ML-r²SCAN predicts that TaAg2NO4 in No. 182 (temperature: 300) has a directionally averaged lattice thermal conductivity κl at 300 K for a monoisotopic composition (Peierls–Boltzmann equation, r2SCAN) of 2.8 W/m-K.
ML-r²SCAN predicts that Sn5In4Tl6As10O40 in No. 10 has an electron band mass of 0.7 mₑ.
ML-r2SCAN+rVV10 predicts that AlSe2Cl2 in No. 2 has a hole effective mass mp* of 2.1 mₑ.
ML-r2SCAN+rVV10 with HSE06 band edges gives F incorporated on the Se sublattice (F_Se) in barium triselenide (BaSe3) in No. 113 (under the most favorable growth conditions for the defect) (remark: further charges may be stable) a formation energy ΔEf with the Fermi level at the center of the bandgap of 1.3 eV.
ML-HSE predicts that Sn7Ge8PbO32 in No. 11 has a formation energy from the elements of -1.6 eV atom⁻¹.
ML-r²SCAN predicts that the (2 2 1) surface of PbZr3C in No. 63 has a vacuum work function of 3.7 eV.
ML-HSE gives Bi incorporated on the Se sublattice (Bi_Se) in GeAsSe in No. 52 (remark: further charges may be stable) a (+/0) charge transition level above the VBM of 0.8 eV.
ML-r²SCAN gives Y4HfPd15 in P4/mmm an unscreened plasma frequency of 4.0 eV.